Estimates for ideal, clean interfaces

compound  method  remark  work of separation W_sep [J/m²]
orthorhombic bismuth vanadate (010) with a Ti6Ge5(010) overlayer  ML-predicted r2SCAN+rVV10  this method failed a lab check: work of separation  1.51
SRO(010) with a LiPb(10-11) overlayer  ML-predicted r2SCAN+rVV10  -  2.87
CuAl(10-1) with a scandium digermanide (021) overlayer  ML-predicted r2SCAN+rVV10  -  2.07
praseodymium aluminate (10-14) with a lanthanum chromite (100) overlayer  ML-predicted r2SCAN+rVV10  -  3.06